Task: estimate the ML-r²SCAN with HSE06 band edges result for As on La's site in LaY7O12 [C2/c] (in the growth that favours it most) (remark: further charges may be stable).
Answer: ΔHf (EF = E_VBM + Eg/2) 1.47 eV

Q: What does ML-r²SCAN with HSE06 band edges give for sulfur in an interstitial position in titanite-type CaAlTaO5 (in the growth that favours it most) (remark: further charges may be stable)?
A: The ΔHf (EF = E_VBM + Eg/2) is 3.07 eV.

Task: estimate the ML-r²SCAN with HSE06 band edges result for a lithium atom occupying a calcium lattice site in Ca3WO6 [R-3] (in the growth that favours it most) (remark: further charges may be stable).
Answer: ΔHf (EF = E_VBM + Eg/2) 0.74 eV

Q: What does ML-r²SCAN with HSE06 band edges give for a carbon atom occupying a nitrogen lattice site in SrMg3TiN4 [I41/a] (in the growth that favours it most) (remark: further charges may be stable)?
A: The ΔHf (EF = E_VBM + Eg/2) is 1.51 eV.

Task: estimate the ML-r²SCAN with HSE06 band edges result for interstitial H in CaSiN2 [Pbca] (in the growth that favours it most) (remark: further charges may be stable).
Answer: ΔHf (EF = E_VBM + Eg/2) 1.57 eV

Q: What does ML-r²SCAN with HSE06 band edges give for Ni on Sn's site in Ta2RuPtSn2 [I-42d] (in the growth that favours it most) (remark: further charges may be stable)?
A: The ΔHf (EF = E_VBM + Eg/2) is 3.53 eV.

Q: What does ML-r²SCAN+rVV10 with HSE06 band edges give for hydrogen in an interstitial position in Mg2P2Se6 [R-3] (in the growth that favours it most) (remark: further charges may be stable)?
A: The ΔHf (EF = E_VBM + Eg/2) is 1.69 eV.

Q: What does ML-r²SCAN with HSE06 band edges give for a fluorine atom occupying a sulfur lattice site in Ag2BeSiS4 [I-4] (in the growth that favours it most) (remark: further charges may be stable)?
A: The ΔHf (EF = E_VBM + Eg/2) is 2.01 eV.

Task: estimate the ML-r²SCAN+rVV10 with HSE06 band edges result for a lithium atom occupying a magnesium lattice site in ordered Mg0.5Hg0.5Se [P3m1] (in the growth that favours it most) (remark: further charges may be stable).
Answer: ΔHf (EF = E_VBM + Eg/2) 0.28 eV

Task: estimate the ML model of the study of a defect (r²SCAN+rVV10, against HSE06's band edges) result for boron in an interstitial position in ordered Hg0.75Cd0.25Te [P-43m] (remark: further charges may be stable).
Answer: defect formation enthalpy at mid-gap EF under the growth conditions most favourable to the defect 2.23 eV

Q: What does an ML model of the study of a defect (r²SCAN+rVV10, against HSE06's band edges) give for hydrogen in an interstitial position in Co2GeS4 [Pna21] (remark: further charges may be stable)?
A: The defect formation enthalpy at mid-gap EF under the growth conditions most favourable to the defect is 1.51 eV.

Q: What does an ML model of the study of a defect (r²SCAN, against HSE06's band edges) give for interstitial Zn in Mg3HgS4 [P-43m] (remark: further charges may be stable)?
A: The defect formation enthalpy at mid-gap EF under the growth conditions most favourable to the defect is 1.60 eV.

Task: estimate the ML model of the study of a defect (r²SCAN, against HSE06's band edges) result for a chromium atom occupying a boron lattice site in AgBO2 [Cc] (remark: further charges may be stable).
Answer: defect formation enthalpy at mid-gap EF under the growth conditions most favourable to the defect 2.10 eV

Q: What does ML-r²SCAN with HSE06 band edges give for a chromium atom occupying an aluminum lattice site in Ba3Al4S9 [P-1] (in the growth that favours it most) (remark: further charges may be stable)?
A: The ΔHf (EF = E_VBM + Eg/2) is 0.96 eV.

Task: estimate the ML-r²SCAN with HSE06 band edges result for a europium atom occupying a cadmium lattice site in Na14Cd2O9 [P-3] (in the growth that favours it most) (remark: further charges may be stable).
Answer: ΔHf (EF = E_VBM + Eg/2) -0.06 eV

Q: What does an ML model of the study of a defect (r²SCAN, against HSE06's band edges) give for interstitial F in SiB3 [Imma] (remark: further charges may be stable)?
A: The defect formation enthalpy at mid-gap EF under the growth conditions most favourable to the defect is 2.01 eV.

Task: estimate the ML-r²SCAN+rVV10 with HSE06 band edges result for a cobalt atom occupying a cadmium lattice site in ordered Mg0.3Zn0.2Cd0.5Te [R3m] (in the growth that favours it most) (remark: further charges may be stable).
Answer: ΔHf (EF = E_VBM + Eg/2) 0.49 eV

Task: estimate the ML-r²SCAN with HSE06 band edges result for a bromine atom occupying an oxygen lattice site in Pb3Ta4O13 [R3m] (in the growth that favours it most) (remark: further charges may be stable).
Answer: ΔHf (EF = E_VBM + Eg/2) 1.68 eV

Task: estimate the ML-r²SCAN+rVV10 with HSE06 band edges result for Te on Sb's site in Na2AuSb [Cmcm] (in the growth that favours it most) (remark: further charges may be stable).
Answer: ΔHf (EF = E_VBM + Eg/2) 0.51 eV

Task: estimate the ML-r²SCAN with HSE06 band edges result for a magnesium atom occupying a dysprosium lattice site in K3DySb2 [P-3m1] (in the growth that favours it most) (remark: further charges may be stable).
Answer: ΔHf (EF = E_VBM + Eg/2) 0.52 eV

Task: estimate the ML-r²SCAN with HSE06 band edges result for an aluminum atom occupying an yttrium lattice site in YBO2Se [Cmc21] (in the growth that favours it most) (remark: further charges may be stable).
Answer: ΔHf (EF = E_VBM + Eg/2) 1.79 eV

Task: estimate the ML-r²SCAN+rVV10 with HSE06 band edges result for a magnesium atom occupying a scandium lattice site in AsScO3 [R3m] (in the growth that favours it most) (remark: further charges may be stable).
Answer: ΔHf (EF = E_VBM + Eg/2) -0.11 eV

Q: What does ML-r²SCAN with HSE06 band edges give for a fluorine atom occupying an oxygen lattice site in ordered Hf0.875Zr0.125O2 [P1] (in the growth that favours it most) (remark: further charges may be stable)?
A: The ΔHf (EF = E_VBM + Eg/2) is -1.31 eV.

Task: estimate the ML-r²SCAN with HSE06 band edges result for hydrogen in an interstitial position in K6La2ZnSb4O13 [P-3m1] (in the growth that favours it most) (remark: further charges may be stable).
Answer: ΔHf (EF = E_VBM + Eg/2) 0.93 eV

Task: estimate the ML-r²SCAN with HSE06 band edges result for a magnesium atom occupying an indium lattice site in orthorhombic perovskite PrInO3 (in the growth that favours it most) (remark: further charges may be stable).
Answer: ΔHf (EF = E_VBM + Eg/2) -0.01 eV

Task: estimate the ML-r²SCAN+rVV10 with HSE06 band edges result for a phosphorus antisite on the calcium site in Sr3Ca6Be18Al9B2P29 [P-1] (in the growth that favours it most) (remark: further charges may be stable).
Answer: ΔHf (EF = E_VBM + Eg/2) 2.04 eV

Task: estimate the ML-r²SCAN with HSE06 band edges result for F on Se's site in Th2Se5 [Pbcn] (in the growth that favours it most) (remark: further charges may be stable).
Answer: ΔHf (EF = E_VBM + Eg/2) 1.40 eV

Q: What does ML-r²SCAN with HSE06 band edges give for a silicon atom occupying a gallium lattice site in SrGaTaO5 [C2/c] (in the growth that favours it most) (remark: further charges may be stable)?
A: The ΔHf (EF = E_VBM + Eg/2) is -0.86 eV.

Q: What does ML-r²SCAN+rVV10 with HSE06 band edges give for a calcium vacancy in SrCa5Te6 [C2/m] (in the growth that favours it most) (remark: further charges may be stable)?
A: The ΔHf (EF = E_VBM + Eg/2) is 0.68 eV.

Task: estimate the ML-r²SCAN with HSE06 band edges result for a nitrogen atom occupying a sulfur lattice site in CuHg2InS4 [Pmn21] (in the growth that favours it most) (remark: further charges may be stable).
Answer: ΔHf (EF = E_VBM + Eg/2) 3.71 eV

Q: What does ML-r²SCAN with HSE06 band edges give for F on O's site in BaZn2(PO4)2 [P21/c] (in the growth that favours it most) (remark: further charges may be stable)?
A: The ΔHf (EF = E_VBM + Eg/2) is 0.77 eV.

Q: What does ML-r²SCAN with HSE06 band edges give for a barium vacancy in Ba2CaAs2 [P21/c] (in the growth that favours it most) (remark: further charges may be stable)?
A: The ΔHf (EF = E_VBM + Eg/2) is 1.90 eV.